crystal, symmetry, case, method, remark, result
Ba4RhAs, P21/c, -, ML-DFT-PBEsol, -, room-temperature resistivity 150 μΩ·cm
rhombohedral ThHfN2, "R-3m, no. 166", -, "ML-r2SCAN, from the Fermi surface", -, average plasma frequency ωp 5.92 eV
cubic Ba2MgWO6(110) deposited on orthorhombic Pb3O4(100), -, -, ML-r2SCAN+rVV10, this method failed a lab check, ideal work of separation 0.96 J/m²
orthorhombic Rb3AsSe4(010) surface, "Pnma, no. 62", from the bulk band edges, ML-hybrid DFT (HSE06), -, ionization energy 4.42 eV
AlSb/In0.125Al0.125Ga0.75P on In0.0625Al0.9375P(001), -, -, ML-HSE06 + spin-orbit coupling, this method failed a lab check, valence band step from In0.125Al0.125Ga0.75P to AlSb 1.32 eV
molybdenum, -, calcium dissolved at low concentration, ML-DFT (r2SCAN), -, solution enthalpy referenced to the pure solute element 2.86 eV
A15 niobium metal, -, barium dissolved at low concentration, ML-DFT (r2SCAN), -, solution enthalpy referenced to the pure solute element 4.03 eV
monoclinic Li2Al2SiS6, "Cc, no. 9", -, ML-DFT (r2SCAN), -, me* 0.82 m₀
Ca0.5Pb0.5HfO3/BiLuO3 (substrate: SrTiO3(001)), -, -, an ML model of a dielectric-dependent hybrid + spin-orbit coupling, this method failed a lab check, valence band step from BiLuO3 to Ca0.5Pb0.5HfO3 0.01 eV
orthorhombic Lu2SnTeO8, "Cmmm, no. 65", -, ML-DFT (r2SCAN), without LO-TO splitting, highest Γ-point phonon frequency 765 cm-1
amorphous Ge30Se70, -, -, ML-r2SCAN with HSE06's shift, a learned potential made the glass; this method failed a lab check, estimated Tauc bandgap Eg 1.66 eV
GaN–a-Si0.7As0.3O2.15 interface, -, -, ML-r2SCAN with hybrid band edges, a learned potential made the glass; this method failed a lab check, ΔEc (Si0.7As0.3O2.15 relative to GaN) 2.84 eV